Approximate values from a learned model for known or invented materials.

monoclinic LaDyTa₂O₈ (P2₁) / ML-r2SCAN meta-GGA / compression modulus 154 GPa
La₀.₅Bi₀.₅AlO₃–PbTiO₃ heterointerface on BaSnO₃(001) / an ML model of a dielectric-dependent hybrid with spin–orbit coupling (remark: this method failed a lab check) / valence band offset Ev(La₀.₅Bi₀.₅AlO₃) − Ev(PbTiO₃) -0.73 eV
Ru4GaAl2Pt (P4/mmm) / ML-r²SCAN+rVV10 / compression modulus 250 GPa
amorphous Se83Ba13Ge4 oxide / ML-r²SCAN+rVV10 (remark: a learned potential made the glass) / density 4.32 g/cm³
AuAl₂(111)–single-layer Sb₂Te₃ interface / ML-r²SCAN+rVV10 with HSE06 band edges (remark: this method failed a lab check) / Schottky barrier Φn -0.37 eV
cubic ordered Sn₀.₁₂₅Ge₀.₈₇₅S (Fm3̄m) / ML-r²SCAN+rVV10 / compression modulus 54 GPa
LaTi2MnFe3Sn2O18 (P-421m), at 300 K / ML-r²SCAN+U / phonon thermal conductivity of the isotopically pure crystal 3.8 W/(m·K)
Tl(101̄0)–single-layer MoSSe (S side down) interface / ML-r²SCAN+rVV10 / work per unit area to rigidly separate the interface 0.47 J m-2